Neural-network predictions for possibly hypothetical materials.

Crystal; Space group; Method; Result
tantalum rhodium germanide (TaRh3Ge3); Ia-3d, No. 230; ML-DFT (r2SCAN); cohesive energy 5.5 eV/atom
Ti2Zn15Ga2; R-3m; ML-DFT (r2SCAN); resistivity times mean free path 22 ×10⁻¹⁶ Ω m²
SrTi3Ga2Ir2W5; P-3m1; ML-DFT (r2SCAN); volume 18 Å³ per atom
BeN3OPSi; R3, No. 146; ML-DFT (r2SCAN); widest phonon gap 73 cm-1
ordered CaSe0.8S0.2; Immm, No. 71; ML-r2SCAN+rVV10 and r2SCAN; strongest infrared line 195 cm-1
platinum manganese oxide (Pt6MnO8); Fm-3m, No. 225; ML-r2SCAN+U shifted to the HSE06 gap; efficiency of an ideal solar cell 0.5 μm thick by direct absorption 19 %
Ti2Rh2In intermetallic; P4/mbm, No. 127; ML-DFT (r2SCAN); interband ε2 (1.5 eV) 29
Ho2Pt4SiSn; C2/m, No. 12; ML-DFT (r2SCAN); absorption of a small sphere in water (700 to 1350 nm) 5.7 μm²/μm³